Output of a DFT surrogate for real and hypothetical materials (not calculations).

AgIn$_5$Se$_8$ (#216) was studied in ML-r2SCAN+rVV10, where its absorption cross section per unit volume of a small sphere in water from 700 to 1350 nm equals 1.11 μm²/μm³. Rb$_2$PuBr$_6$ (#127) was studied in ML-r2SCAN+U, where its S-wave velocity V$_S$ equals 1.170 km/s. Within ML-r2SCAN meta-GGA, Hf$_2$IrCu$_3$In$_2$ (#156) is found to have an ε$_2$ at 1 eV excluding the intraband (Drude) term of 24.6. Within ML-r2SCAN meta-GGA, Ca$_9$Sc$_2$Pd$_3$Rh (#63) is found to have a λ at the reflectance dip of 426 nm. melt-quenched amorphous Fe$_{24}$As$_{40}$S$_{36}$ (at.%) was studied in ML-r2SCAN+rVV10 (remark: a learned potential made the glass), where its mean bond length ⟨d⟩ equals 2.341 angstrom. Within ML-r2SCAN meta-GGA, ordered Hg$_{0.5}$Mg$_{0.5}$S (#160) is found to have a vibrational Helmholtz free energy at 200 K of 7.2 meV atom⁻¹. CaLiZnAl$_2$ (#44) was studied in ML-r2SCAN meta-GGA, where its ε$_2$ at 1.25 eV excluding the intraband (Drude) term equals 17.4. Rb$_2$Hf$_4$Mo$_3$Si$_3$O$_{24}$ (#5) was studied in ML-r2SCAN meta-GGA, where its crystal density equals 4.81 g cm⁻³. Ge8H24InPSi2 (P-1) was studied in ML-r2SCAN+rVV10 shifted to the HSE06 gap, where its Abbe's number equals 13.5. Arsenic incorporated on the oxygen sublattice (As$_{O}$) in Li$_8$PbO$_6$ (octalithium plumbate) (#148) was studied in ML-HSE06 hybrid DFT (remark: further charges may be stable), where its E$_c$ − ε(0/+) equals 1.53 eV. Within ML-r2SCAN meta-GGA, Cs3Al2GaSe3S3 (Cc) is found to have a largest longitudinal piezoelectric voltage constant of 85 mV m/N. HfGeF$_6$ (#225) was studied in ML-r2SCAN with spin–orbit coupling, where its spin splitting of the valence band equals 0.00 meV.